Crystal  Symmetry  Theory  Hole mass [m_e]
monoclinic Cs2OsBr5F  P2_1/m, no. 11  ML-r2SCAN+rVV10  5.0
monoclinic AgInV2O7  C2, no. 5  ML-r²SCAN  5.5
Cu3SiO2F6  P-3m1  ML-r2SCAN+rVV10  14.5
triclinic Cs2LiCeBr6  P-1, no. 2  ML-r2SCAN+U  35
rhombohedral SrCo4O8  R-3m, no. 166  ML-r²SCAN  3.8
monoclinic Li4ZrTlF11  C2, no. 5  ML-r²SCAN  10.8
Rb2NiF8  P-3m1  ML-r2SCAN+U  10.5
RbCdSF  Pbam  ML-r2SCAN+rVV10  1.46
triclinic C13H22B2N2Zn  P-1, no. 2  ML-r2SCAN+rVV10  8.0
tetragonal Zr2NiOsSb2  P-4m2, no. 115  ML-r²SCAN  0.76
trigonal ScInVCl6  P-31c, no. 163  ML-r2SCAN+U  6.2
monoclinic NaLi2Bi3Se6  C2/m, no. 12  ML-r²SCAN  0.56